compound  space group  system  theory  remark  result
glassy Si–As–Te (39 at.% Si, 25 at.% As and 36 at.% Te)  -  -  ML-r2SCAN+rVV10  a learned potential made the glass  formation energy per atom (E_form) 0.1 eV per atom
Pa2Ti6Sn6O25  #15  -  ML-r2SCAN meta-GGA  without LO-TO splitting  highest Γ-point phonon frequency 824 1/cm
Gd4YSc3V8O32  #119  -  ML-r2SCAN meta-GGA  without LO-TO splitting  highest Γ-point phonon frequency 944 1/cm
Rh3Al on amorphous Al2O3  -  -  ML-r2SCAN meta-GGA  a learned potential made the glass  work of separation with slabs frozen at the interface geometry 1.7 J m-2
Cr2V4Si3C3  #15  -  ML-r2SCAN meta-GGA  -  predicted band gap 0.0 eV
glassy Ga–As–Te (18 at.% Ga, 25 at.% As and 57 at.% Te)  -  -  ML-r2SCAN+rVV10  a learned potential made the glass  Young's modulus E 23 GPa
YSc5VFeB5 (101)  #1  -  ML-BEEF-vdW, on RPBE's structures  -  adsorption energy ΔE_O calculated with the BEEF-vdW functional -3.3 eV
Rb8Be3Mo2O11  #2  -  ML-r2SCAN meta-GGA  -  static dielectric constant 9
Al2SnS4 (110)  #56  from the bulk band edges  ML-HSE06 hybrid DFT  -  VBM depth below vacuum 6.0 eV
ScPd4PtAu4  #65  -  ML-r2SCAN meta-GGA  -  formation energy per atom -0.4 eV per atom
CdS  #154  point defect N_S, in the growth that favours it most  ML-r2SCAN+rVV10 with HSE06 band edges  further charges may be stable  formation energy for E_F in the middle of the band gap 3.3 eV
La4ZnV3  I4/mmm  V and Zn on each other's sites, charge: 0  ML-r2SCAN meta-GGA  -  close anti-site pair energy 0.4 eV